Machine-learning estimates, not calculations

Formula; Symmetry; System; Theory; Result
4H-SiC; P63mc; S replacing a C atom paired with a Fe_i interstitial; surrogate HSE06; energy released by the reaction S_C(0) + Fe_i(0) → S_C–Fe_i(0) 0.57 eV
θ-Al2O3; -; C_O-F_O pair; surrogate HSE06; binding energy (positive if they attract) (C_O(0) + F_O(+1) → C_O–F_O(+1)) 0.14 eV